Estimated by a model fitted to DFT

Formula & Theory & Remark & W_sep [J/m^2] \\
\hline
Ru(10-11) [P6_3/mmc]/TaSi2(10-10) [P6_422] & ML-predicted r²SCAN+rVV10 & - & 4.77 \\
CaAgAs(0001) [P-62m]/RbNdS2(0001) [R-3m] & ML-predicted r²SCAN+rVV10 & - & 0.7 \\
Ga(001) [Cmce]/TaRu(101) [P4/mmm] & ML-predicted r²SCAN+rVV10 & - & 3.05 \\
TaB2(10-11) [P6/mmm]/Ga2O3(0001) [R-3c] & ML-predicted r²SCAN+rVV10 & this method failed a lab check: work of separation & 1.31 \\
KSmS2(10-14) [R-3m]/ZnS(100) [F-43m] & ML-predicted r²SCAN+rVV10 & - & 0.67 \\
Co(111) [Fm-3m]/Xe(110) [Fm-3m] & ML-predicted r²SCAN+rVV10 & this method failed a lab check: work of separation & 0.28 \\
AlTi4N3(0001) [P6_3/mmc]/Zr2Ni(110) [I4/mcm] & ML-predicted r²SCAN+rVV10 & - & 3.94 \\
Ti3O(10-11) [P-31c]/IrSi(101) [Pnma] & ML-predicted r²SCAN+rVV10 & - & 4.4 \\
HfIr3(111) [Pm-3m]/4H SiC(11-20) & ML-predicted r²SCAN+rVV10 & this method failed a lab check: work of separation & 4.3 \\
HoTl(111) [Pm-3m]/PrCd(111) [Pm-3m] & ML-predicted r²SCAN+rVV10 & - & 2.43 \\
LaSF(101) [P4/nmm]/SrCN2(01-12) [R-3m] & ML-predicted r²SCAN+rVV10 & - & 0.97 \\
RbErO2(0001) [R-3m]/MgSiAs2(001) [I-42d] & ML-predicted r²SCAN+rVV10 & - & 0.34 \\
RuAl(110) [Pm-3m]/Pd(100) [Fm-3m] & ML-predicted r²SCAN+rVV10 & - & 4.21 \\
LaGaO3(120) with a Ni(001) overlayer & ML-predicted r²SCAN+rVV10 & this method failed a lab check: a work of adhesion's change between two substrates & 1.81 \\
Co2FeAl(111) [Fm-3m]/WC(10-10) [P-6m2] & ML-predicted r²SCAN+rVV10 & - & 4.6 \\
O-ended PtCoO2(0001) with a Ga(010) overlayer & ML-predicted r²SCAN+rVV10 & this method has passed no lab check, and failed one on pairs that react & 3.14 \\